## Cs2NiSnTe3 (P21/m)
ML-r²SCAN+rVV10 results
average linear thermal expansion coefficient at 300 K: 25.5 ppm/°C

## Na2SrC3 (I4/mmm)
ML-r2SCAN results
average linear thermal expansion coefficient at 300 K: 23.4 ppm/°C

## V3Cr3GeSi (Ia-3)
ML-r²SCAN, quasi-harmonic to first order results
average linear CTE at 300 K (r2SCAN): 7.8 ppm/°C

## SrMg9Zn4IrPd (R3m)
ML-r²SCAN, quasi-harmonic to first order results
average linear CTE at 300 K (r2SCAN): 16.9 ppm/°C

## Rh2Ga9 (P21/c)
ML-r²SCAN, quasi-harmonic to first order results
average linear CTE at 300 K (r2SCAN): 13.8 ppm/°C

## V2Pt (P42/mnm)
ML-r²SCAN, quasi-harmonic to first order results
average linear CTE at 300 K (r2SCAN): 8.2 ppm/°C

## Y3SbO7 (C2221)
ML-r2SCAN results
average linear thermal expansion coefficient at 300 K: 5.1 ppm/°C

## CuGe3P3 (Pmc21)
ML-r²SCAN, quasi-harmonic to first order results
average linear CTE at 300 K (r2SCAN): 8.2 ppm/°C

## TiAl4C4 (P-3m1)
ML-r²SCAN, quasi-harmonic to first order results
average linear CTE at 300 K (r2SCAN): 6.5 ppm/°C

## Zr15WO32 (I-42m)
ML-r²SCAN, quasi-harmonic to first order results
average linear CTE at 300 K (r2SCAN): 10.4 ppm/°C

## Zr2Co7Si2Ge3 (Pmma)
ML-r2SCAN results
average linear thermal expansion coefficient at 300 K: 9.4 ppm/°C

## CuMgO3 (R-3)
ML-r²SCAN+rVV10, quasi-harmonic to first order results
average linear CTE at 300 K (r2SCAN): 9.0 ppm/°C

## Eu5Si3 (I4/mcm)
ML-r2SCAN results
average linear thermal expansion coefficient at 300 K: 13.9 ppm/°C

## Be3Ga4HgAs4S4 (P1)
ML-r²SCAN+rVV10, quasi-harmonic to first order results
average linear CTE at 300 K (r2SCAN): 7.0 ppm/°C

## Tm6Cu16Ga7 (Fm-3m)
ML-r²SCAN, quasi-harmonic to first order results
average linear CTE at 300 K (r2SCAN): 14.4 ppm/°C

## MgZnGe2O6 (R3)
ML-r²SCAN, quasi-harmonic to first order results
average linear CTE at 300 K (r2SCAN): 8.1 ppm/°C